All values below are estimates from a machine-learned model of what the named method would give, not calculations or measurements. Some random noise has been added.

For the V_Ca-F_i complex in calcium difluoride (CaF2) (Fm-3m, no. 225), the association energy for neutral pair from neutral constituents (energy released on pairing) expected from estimated HSE06 is 1.86 eV.
The predicted pair stabilization energy (energy saved by combining two neutral defects into a neutral complex) for monolayer MoS$_{2}$ containing H substituting for S and a single Ba atom replacing Mo as nearest neighbours, using estimated HSE06, is 2.5 eV.
[estimated HSE06] The pairing energy (energy released on pairing) for neutral pair from neutral constituents for the carbon-bromine pair (C_Ga–Br_N) in GaN is 2.6 eV.
Note that the estimated HSE06 binding energy E_b (> 0 is attractive) for neutral pair from neutral constituents for Pt on N's site next to interstitial Nb in Si2N2O (Cmc21) is 3.2 eV.
Evaluating the binding energy of the complex (neutral defects, energy released on pairing) for the C-Zr pair (C_Al–Zr_i) in wurtzite AlN (P63mc) with estimated HSE06 gives 5.0 eV.
The complex binding energy (> 0 is attractive) for neutral defects obtained with estimated HSE06 for the P-Zr pair (P$_\text{O}$–Zr$_\text{Sn}$) in cassiterite (SnO$_{2}$) is -0.51 eV.
For Au substituting for Ga adjacent to Hf at an interstitial site in wurtzite GaN, the binding energy Eb (neutral defects, energy cost of separating the pair) expected from estimated HSE06 is about 5.8 eV.
Note that the estimated HSE06 binding energy for the first-neighbour pair formed by the N_Se substitutional defect and a single Cu adatom in monolayer WSe$_{2}$ (remark: all defects neutral) is about 2.4 eV.
For a vacancy–titanium defect pair (v_Zn–Ti_Ga) in IGZO (InGaZnO4) (#10, an ordered alloy), estimated HSE06 gives the E_b for neutral defects (> 0 is attractive) as 2.40 eV.
Modelling As on O's site next to Se on O's site in cubic Sc2O3 (Ia-3) with estimated HSE06, one finds that the Eb for neutral pair from neutral constituents (positive = bound) is 1.0 eV.
The estimated HSE06 data give the Eb (energy released on pairing) for neutral pair from neutral constituents for substitutional hydrogen on the selenium site paired with substitutional vanadium on the tungsten site in 2H-tungsten(IV) selenide as 0.6 eV.
Our estimated HSE06 estimate of the association energy (neutral pair from neutral constituents, positive if bound) for a pair made of a carbon substitutional on zinc and a sulfur substitutional on selenium in zinc-blende ZnSe is about 0.6 eV.
This section concerns a pair of adjacent defects in monolayer MoTe$_{2}$ comprising F on the Mo sublattice and substitutional Bi on the Mo site, whose defect binding energy (pair and separate parts all uncharged, positive means bound) in estimated HSE06 is about 1.6 eV.
